| Crystal | Space group | Case | Theory | Remark | Result |
|---|---|---|---|---|---|
| Zr₁₁N₈O₂(101) | Cmmm | - | ML-GGA-PBEsol | - | work function 2.6 eV |
| ZrGa₃LaCa₂Si₂O₁₄ | C2 | - | ML-HSE | without LO-TO splitting | highest zone-center phonon 998 cm-1 |
| ZnYAsO | P4/nmm | arsenic-on-oxygen antisite (AsO) | ML-r2SCAN with HSE06 band edges | further charges may be stable | transition level above valence band (0/-1) 1.2 eV |
| Ca2RhSb2 | C2/m | (100) surface | ML-r2SCAN+rVV10 | - | work function 3.0 eV |